These calculated values have been blurred a little, so none is exact.

Our approximate hybrid DFT (HSE06) estimate of the complex binding energy (energy cost of separating the pair) for neutral pair from neutral constituents for K on Sn's site next to a vacancy of Sn in α-SnO (P4/nmm) is -0.99 eV.
We consider the junction between β-Al1.25In0.25Ga0.5O3 and β-Ga2O3 on β-Ga2O3(−201) (remark: this method failed a lab check: barrier for holes), for which the approximate dielectric-dependent hybrid with spin–orbit coupling VBO (β-Al1.25In0.25Ga0.5O3 relative to β-Ga2O3) is about -0.19 eV.
Estimated n-SBH for a MoIr contact to H-terminated diamond(111) (remark: this method failed its lab check) (approximate r2SCAN with HSE06 band edges): 4.54 eV.
Turning to the B vacancy adjacent to Si incorporated on the B sublattice (VB–SiB) in cubic BN, the approximate DFT (r2SCAN) E(d = 3.61 Å) − E(nearest pair) for q = -2 (lowest found) amounts to 0.9 eV.
What does approximate r2SCAN+rVV10 with HSE06 band edges give for the CBO (SiC relative to HfZrO4) of 4H SiC(11-20) on P21 HfZrO4(001) [ferroelectric hafnia (100)]? 0.09 eV.
In the case of GaS on SnSb2Te4 (remark: this method failed a lab check: barrier for holes), the VBO (SnSb2Te4 relative to GaS) from approximate r2SCAN+rVV10 with HSE06 band edges is 1.5 eV.
Estimated E_seg per defect for a Σ5(310) grain boundary in Cu with O in hole 1 (approximate DFT (r2SCAN)): about -1.1 eV.
The approximate DFT (r2SCAN) functional places the interfacial segregation energy relative to bulk Si0.25Ge0.75 for B_Ge or B_Si at the Ge/Si0.25Ge0.75(001) heterointerface (1.59×10¹⁴ per cm²) (remark: the alloy is an ordered stand-in) at about 0.0 eV.
Within the approximate HSE06 with spin–orbit coupling approximation, the VBO (Al0.625Ga0.375As relative to In0.0625Ga0.9375As) for Al0.625Ga0.375As/In0.0625Ga0.9375As on GaAs(001) takes the value -0.39 eV.
As for crystalline Nb3Ca on amorphous Al2O3 with 7 O/nm² between them (remark: a learned potential made the glass), the unrelaxed W_sep with approximate DFT (r2SCAN) comes out at about 2.6 J/m².
In approximate r2SCAN (VASP, unrelaxed), the E_seg relative to the bulk associated with In for Si in plane 1 (site 2, with 3 Co and 4 Si as neighbours) at a contact of amorphous Co0.50Si0.50 on Si, sample 1 is -0.2 eV.
The entry for the phosphorene/MoSeS vdW heterojunction records the approximate r2SCAN+rVV10 with HSE06 band edges CBO (phosphorene relative to MoSeS) as about 0.36 eV.
For the CBO (AgAlS2 relative to K2MgH4) for tetragonal AgAlS2(101) on top of tetragonal K2MgH4(001), the approximate r2SCAN+rVV10 with HSE06 band edges value is about -2.05 eV.
